Surrogate-model predictions

1. ScGe(111) (Cmcm) on a BaTiO3(110) (P4mm) substrate: surrogate r2SCAN+rVV10 (remark: this method failed a lab check: work of separation) work of separation 1.4 J/m²
2. R-3 Ba2BiSbO6(11-20) on Fdd2 Sr3P4(100): surrogate r2SCAN+rVV10 work of separation 1.2 J/m²
3. NiSi(111) (Pnma) on a SnO2(101) (P4_2/mnm) substrate: surrogate r2SCAN+rVV10 (remark: this method failed a lab check: work of separation) work of separation 2.4 J/m²
4. Cu(100) (Fm-3m) on a NbTe2(10-1) (C2/m) substrate: surrogate r2SCAN+rVV10 work of separation 1.2 J/m²
5. NdMg2(110) (Fd-3m) on a Cs2PbCl6(110) (Fm-3m) substrate: surrogate r2SCAN+rVV10 (remark: this method failed a lab check: work of separation) work of separation 2.2 J/m²
6. Co(10-10) (P6_3/mmc) on a MgTe(10-10) (P6_3mc) substrate: surrogate r2SCAN+rVV10 (remark: this method failed a lab check: work of separation) work of separation 1.3 J/m²
7. PbS(110) (Fm-3m) on a Ca2ZnN2(001) (I4/mmm) substrate: surrogate r2SCAN+rVV10 work of separation 0.7 J/m²
8. CuMnAs(001) (P4/nmm) on a Nb3Au(111) (Pm-3n) substrate: surrogate r2SCAN+rVV10 work of separation 3.6 J/m²
9. Al3Sc(111) on C(001) (diamond structure): surrogate r2SCAN+rVV10 (remark: this method failed its lab check) work of separation 2.9 J/m²
10. Ba2ZrS4(001) (I4/mmm) on an InTaO4(010) (P2/c) substrate: surrogate r2SCAN+rVV10 work of separation 1.4 J/m²
11. Hf5Te4(110) (I4/m) on a CsH(110) (Fm-3m) substrate: surrogate r2SCAN+rVV10 (remark: this method failed a lab check: work of separation) work of separation 0.7 J/m²
12. P63/mmc CuS(0001) on P21/m ZrTe3(001): surrogate r2SCAN+rVV10 work of separation 0.8 J/m²